Surrogate-model predictions

F-43m CuBr(110) on Cmc21 Ge2ON2(110)
functional: ML-estimated r²SCAN+rVV10
W_sep: 0.79 J m-2

Pa-3 PdSb2(111) on P63/mmc Hf2S(0001)
functional: ML-estimated r²SCAN+rVV10
W_sep: 3.44 J m-2

cubic PbTiO3 (100) with an orthorhombic SiS2 (010) overlayer
functional: ML-estimated r²SCAN+rVV10
W_sep: 0.51 J m-2

I4/mcm W5Si3(110) on P-6m2 MoP(10-10)
functional: ML-estimated r²SCAN+rVV10
W_sep: 3.38 J m-2

tetragonal Nb5Te4 (100) with a cubic Sr3SnO (110) overlayer
functional: ML-estimated r²SCAN+rVV10
W_sep: 0.49 J m-2

Fd-3m YNi2(100) on Fd-3m Bi2Ru2O7(100)
functional: ML-estimated r²SCAN+rVV10
W_sep: 5 J m-2

cubic BAs (110) with an orthorhombic Ca3AsN (100) overlayer
functional: ML-estimated r²SCAN+rVV10
W_sep: 0.74 J m-2

orthorhombic RuSb2 (010) with a tetragonal YSi2 (103) overlayer
functional: ML-estimated r²SCAN+rVV10
remark: this method failed a lab check: work of separation
W_sep: 1.42 J m-2

orthorhombic FeSe2 (001) with a tetragonal Ta2Ni (211) overlayer
functional: ML-estimated r²SCAN+rVV10
remark: this method failed a lab check: work of separation
W_sep: 3.79 J m-2

Pnnm FeAs2(010) on Fm-3m K2Te(111)
functional: ML-estimated r²SCAN+rVV10
W_sep: 0.33 J m-2

Pbcn FeAl3Si2(100) on I41md TaP(101)
functional: ML-estimated r²SCAN+rVV10
W_sep: 2.7 J m-2

tetragonal BaMoO4 (001) with a cubic CsH (100) overlayer
functional: ML-estimated r²SCAN+rVV10
W_sep: 0.34 J m-2

rhombohedral B6As (0001) with a cubic LuMg (111) overlayer
functional: ML-estimated r²SCAN+rVV10
remark: this method failed a lab check: work of separation
W_sep: 3.43 J m-2

C2/m Y2Si2O7(110) on P21/c HfO2(111)
functional: ML-estimated r²SCAN+rVV10
W_sep: 1.57 J m-2

Ru (0001) bonded to RuB2 (110)
functional: ML-estimated r²SCAN+rVV10
remark: this method has passed no lab check, and failed one on pairs that react
W_sep: 4.58 J m-2

hexagonal K3Sb (10-10) with a cubic Tl2PtCl6 (111) overlayer
functional: ML-estimated r²SCAN+rVV10
W_sep: 0.62 J m-2